Surrogate-model predictions

P-62m CaP(10-10) on P42/mnm MnF2(101) was studied in ML-r2SCAN+rVV10, where its interfacial work of separation equals 1.5 J m⁻².